formula, symmetry, method, remark, highest Γ-point phonon frequency [1/cm]
O₁₁V₂Y₄, "Cm, #8", ML-r2SCAN, without LO-TO splitting, 911
Li₃S₃Y, "R3̄, #148", ML-r2SCAN+rVV10, without LO-TO splitting, 416
YLuDyAlO6, I41/a, ML-HSE06, without LO-TO splitting, 739
potassium hexafluoroantimonate(V) (KSbF₆), "R3̄, #148", ML-r2SCAN, without LO-TO splitting, 635
Ge₂In₂S₁₃Sn₄Sr, "P4₂/mnm, #136", ML-r2SCAN+rVV10, without LO-TO splitting, 387
CsVP2S7, Pnn2, ML-r2SCAN+rVV10, without LO-TO splitting, 629
ordered PdSe₀.₂₅S₀.₇₅, "P4₃2₁2, #96", ML-r2SCAN, without LO-TO splitting, 381
F₁₄K₄Sb₂Ti, "P1̄, #2", ML-r2SCAN, without LO-TO splitting, 614